Predictions of a model fitted to DFT for known or invented materials (not simulated directly):

[an ML model of a dielectric-dependent hybrid+SOC] lead titanate/Sr0.5Pb0.5TiO3 heterostructure, strained to SrTi0.75Ge0.25O3 (001) (remark: this method failed a lab check): ΔEv (PbTiO3 relative to Sr0.5Pb0.5TiO3) = 0.01 eV
[ML-r2SCAN] CaYCu2 (P4/mmm, no. 123): formation energy per atom = -0.11 eV/atom